A fitted model's guesses (not simulated directly)

Calculations on an Al_C center in SiC (space group No. 186) (at the defect's most favorable μ limit) with ML-r2SCAN with HSE06 band edges (remark: further charges may be stable) yield a formation energy (charge +2, Fermi level at VBM) of 5.2 eV.

With ML-r2SCAN with HSE06 band edges, we obtain for a Va_Cd center in CdSbS2I (space group No. 62) (at the defect's most favorable μ limit) (remark: further charges may be stable) a formation energy (charge +2, Fermi level at VBM) of 0.5 eV.

With ML-r2SCAN with HSE06 band edges, we obtain for an In_Sn center in ilmenite-type CaSnO3 (at the defect's most favorable μ limit) (remark: further charges may be stable) a formation energy (charge +2, Fermi level at VBM) of 0.7 eV.

With ML-r2SCAN+rVV10 with HSE06 band edges, we obtain for an In_Ag center in BaAg2SnSeS3 (space group No. 1) (at the defect's most favorable μ limit) (remark: further charges may be stable) a formation energy (charge +2, Fermi level at VBM) of 0.9 eV.

Calculations on a Sn_S center in CdS (space group No. 225) (at the defect's most favorable μ limit) with ML-r2SCAN with HSE06 band edges (remark: further charges may be stable) yield a formation energy (charge +2, Fermi level at VBM) of -0.4 eV.

With ML-r2SCAN with HSE06 band edges, we obtain for a Si_Ca center in Ca2Si2SbP3 (space group No. 5) (at the defect's most favorable μ limit) (remark: further charges may be stable) a formation energy (charge +2, Fermi level at VBM) of 0.8 eV.

With ML-r2SCAN+rVV10 with HSE06 band edges, we obtain for a S_Se center in GeSeS3 (space group No. 14) (at the defect's most favorable μ limit) (remark: further charges may be stable) a formation energy (charge +2, Fermi level at VBM) of 0.3 eV.

With ML-r2SCAN with HSE06 band edges, we obtain for Cu vacancy in Tl3Cu3Ta2S8 (space group C2) (in the growth that favours it most) (remark: further charges may be stable) a formation energy (charge +2, Fermi level at VBM) of 1.1 eV.

With ML-r2SCAN with HSE06 band edges, we obtain for a Cr_Ti center in Ca4TiN4 (space group No. 2) (at the defect's most favorable μ limit) (remark: further charges may be stable) a formation energy (charge +2, Fermi level at VBM) of -2.3 eV.

With ML-r2SCAN with HSE06 band edges, we obtain for a Zn_i center in ZnTe (space group No. 186) (at the defect's most favorable μ limit) (remark: further charges may be stable) a formation energy (charge +2, Fermi level at VBM) of 0.4 eV.

With ML-r2SCAN with HSE06 band edges, we obtain for a C_N center in BN (space group No. 186) (at the defect's most favorable μ limit) (remark: further charges may be stable) a formation energy (charge +2, Fermi level at VBM) of 2.5 eV.

With ML-r2SCAN with HSE06 band edges, we obtain for a Mn_Ga center in chalcopyrite Ga0.5Al0.5N (at the defect's most favorable μ limit) (remark: further charges may be stable) a formation energy (charge +2, Fermi level at VBM) of -1.0 eV.

Calculations on a Mg_Si center in orthorhombic Ru2Si3 (at the defect's most favorable μ limit) with ML-r2SCAN with HSE06 band edges (remark: further charges may be stable) yield a formation energy (charge +2, Fermi level at VBM) of 2.5 eV.

Calculations on an Al_Hf center in Hf3SnO8 (space group No. 3) (at the defect's most favorable μ limit) with ML-r2SCAN with HSE06 band edges (remark: further charges may be stable) yield a formation energy (charge +2, Fermi level at VBM) of 0.9 eV.

With ML-r2SCAN+rVV10 with HSE06 band edges, we obtain for a Te_Be center in Li2BeSiTe4 (space group No. 82) (at the defect's most favorable μ limit) (remark: further charges may be stable) a formation energy (charge +2, Fermi level at VBM) of 0.8 eV.

Calculations on an I_F center in YOF (space group No. 129) (at the defect's most favorable μ limit) with ML-r2SCAN with HSE06 band edges (remark: further charges may be stable) yield a formation energy (charge +2, Fermi level at VBM) of 0.3 eV.

With ML-r2SCAN with HSE06 band edges, we obtain for an As_Sb center in Mg3Sb2 (space group No. 206) (at the defect's most favorable μ limit) (remark: further charges may be stable) a formation energy (charge +2, Fermi level at VBM) of 1.0 eV.

With ML-r2SCAN with HSE06 band edges, we obtain for a Nd_La center in La8TeS3O8 (space group No. 4) (at the defect's most favorable μ limit) (remark: further charges may be stable) a formation energy (charge +2, Fermi level at VBM) of 0.1 eV.

With ML-r2SCAN with HSE06 band edges, we obtain for Cd vacancy in Cd2ZnSe2S (space group Cmc21) (in the growth that favours it most) (remark: further charges may be stable) a formation energy (charge +2, Fermi level at VBM) of 1.4 eV.

With ML-r2SCAN with HSE06 band edges, we obtain for Sr vacancy in Sr2Ac5VGa4O18 (space group I4/mmm) (in the growth that favours it most) (remark: further charges may be stable) a formation energy (charge +2, Fermi level at VBM) of 3.0 eV.

With ML-r2SCAN+rVV10 with HSE06 band edges, we obtain for interstitial Al in Al2Sn4O11 (space group P-1) (in the growth that favours it most) (remark: further charges may be stable) a formation energy (charge +2, Fermi level at VBM) of -2.3 eV.

Calculations on N on O's site in BaBi2O4 (space group C2/m) (in the growth that favours it most) with ML-r2SCAN+rVV10 with HSE06 band edges (remark: further charges may be stable) yield a formation energy (charge +2, Fermi level at VBM) of 0.7 eV.

With ML-r2SCAN+rVV10 with HSE06 band edges, we obtain for an In_i center in FrInS2 (space group No. 122) (at the defect's most favorable μ limit) (remark: further charges may be stable) a formation energy (charge +2, Fermi level at VBM) of -1.2 eV.

Calculations on a S_i center in ordered Hg0.5Cd0.5S (space group No. 115) (at the defect's most favorable μ limit) with ML-r2SCAN with HSE06 band edges (remark: further charges may be stable) yield a formation energy (charge +2, Fermi level at VBM) of 0.5 eV.

Calculations on a Va_As center in CaMgAsF (space group No. 129) (at the defect's most favorable μ limit) with ML-r2SCAN with HSE06 band edges (remark: further charges may be stable) yield a formation energy (charge +2, Fermi level at VBM) of -0.6 eV.

With ML-r2SCAN+rVV10 with HSE06 band edges, we obtain for a Cr_Si center in SiS2 (space group No. 72) (at the defect's most favorable μ limit) (remark: further charges may be stable) a formation energy (charge +2, Fermi level at VBM) of 2.0 eV.

Calculations on a Hg_Cd center in CdHgSi2P4 (space group No. 82) (at the defect's most favorable μ limit) with ML-r2SCAN with HSE06 band edges (remark: further charges may be stable) yield a formation energy (charge +2, Fermi level at VBM) of 0.5 eV.

With ML-r2SCAN+rVV10 with HSE06 band edges, we obtain for a Sc_i center in AlScAs2 (space group No. 122) (at the defect's most favorable μ limit) (remark: further charges may be stable) a formation energy (charge +2, Fermi level at VBM) of 0.3 eV.

Calculations on N on Al's site in GaAl3N4 (space group P-43m) (in the growth that favours it most) with ML-r2SCAN with HSE06 band edges (remark: further charges may be stable) yield a formation energy (charge +2, Fermi level at VBM) of 5.6 eV.

Calculations on a B_N center in TaON (space group No. 12) (at the defect's most favorable μ limit) with ML-r2SCAN with HSE06 band edges (remark: further charges may be stable) yield a formation energy (charge +2, Fermi level at VBM) of -0.3 eV.

Calculations on Eu on Al's site in AlSb (space group P63mc) (in the growth that favours it most) with ML-r2SCAN+rVV10 with HSE06 band edges (remark: further charges may be stable) yield a formation energy (charge +2, Fermi level at VBM) of 3.0 eV.

With ML-r2SCAN with HSE06 band edges, we obtain for La vacancy in KHLaNbO5 (space group P4/nmm) (in the growth that favours it most) (remark: further charges may be stable) a formation energy (charge +2, Fermi level at VBM) of 3.3 eV.